Surrogate-model predictions for known or invented materials (not first-principles results)

We ran ML-r2SCAN+rVV10 on a RbGeI3 (110) [Pm-3m]/Ba3MgNb2O9 (01-11) [P-3m1] stack, fit 3 (remark: this method failed a lab check) and found that its W_sep is 0.45 J m⁻². When a Pt (111) [Fm-3m]/CuInSe2 (101) [I-42d] stack is calculated with ML-r2SCAN+rVV10 (remark: this method failed a lab check), the W_sep is 1.83 J m⁻². When an YIr2 (111) [Fd-3m]/Ta2N (10-10) [P-31m] stack is calculated with ML-r2SCAN+rVV10 (remark: this method failed a lab check), the W_sep is 4.22 J m⁻². When Im-3m Fe(110) on P42/mnm ZnF2(100) is calculated with ML-r2SCAN+rVV10 (remark: this method failed a lab check), the W_sep is 1.33 J m⁻². When a Sr4P2O (001) [I4/mmm]/PrBr3 (10-10) [P63/m] stack is calculated with ML-r2SCAN+rVV10 (remark: this method failed a lab check), the W_sep is 0.35 J m⁻². We ran ML-r2SCAN+rVV10 on Cmcm TiSi2(010) on Fm-3m Li2O(111) (remark: this method failed a lab check) and found that its W_sep is 0.79 J m⁻². We ran ML-r2SCAN+rVV10 on a Zr (10-11) [P63/mmc]/ZnSe2 (110) [Pa-3] stack, fit 4 (remark: this method failed a lab check) and found that its W_sep is 4.10 J m⁻². When a Mo (110) [Im-3m]/IrF3 (10-11) [R-3c] stack is calculated with ML-r2SCAN+rVV10 (remark: this method failed a lab check), the W_sep is 3.16 J m⁻². We ran ML-r2SCAN+rVV10 on a NbB (111) [Cmcm]/GaF3 (10-14) [R-3c] stack, fit 4 (remark: this method failed a lab check) and found that its W_sep is 1.83 J m⁻². When a Ho (10-11) [P63/mmc]/BaCu4S3 (010) [Cmcm] stack is calculated with ML-r2SCAN+rVV10 (remark: this method failed a lab check), the W_sep is 2.06 J m⁻². We ran ML-r2SCAN+rVV10 on Pm-3m Pd3Sn(100) on F-43m TiCoSb(110), fit 3 (remark: this method failed a lab check) and found that its W_sep is 3.32 J m⁻². We ran ML-r2SCAN+rVV10 on a MnPd (001) [P4/mmm]/Ge2As2Te5 (0001) [P-3m1] stack (remark: this method failed a lab check) and found that its W_sep is 1.48 J m⁻². We ran ML-r2SCAN+rVV10 on a Rh2S3 (100) [Pbcn]/Bi2SiO5 (110) [Cmc21] stack (remark: this method failed a lab check) and found that its W_sep is 0.87 J m⁻². We ran ML-r2SCAN+rVV10 on a CuInO2 (11-20) [R-3m]/Bi2MgO6 (110) [P42/mnm] stack (remark: this method failed a lab check) and found that its W_sep is 2.21 J m⁻². We ran ML-r2SCAN+rVV10 on a MgF2 (100) [P42/mnm]/Bi2Se3 (0001) [R-3m] stack (remark: this method failed a lab check) and found that its W_sep is 0.17 J m⁻². We ran ML-r2SCAN+rVV10 on a Ti3AlC (100) [Pm-3m]/TaON (11-1) [P21/c] stack (remark: this method failed a lab check) and found that its W_sep is 3.06 J m⁻².